Machine-learning estimates, not calculations

crystal	system	theory	binding energy of the complex for neutral pair from neutral constituents (> 0 is attractive) [eV]
4H-CSi	La–Sn defect pair (La_C–Sn_C)	ML-HSE06	0.66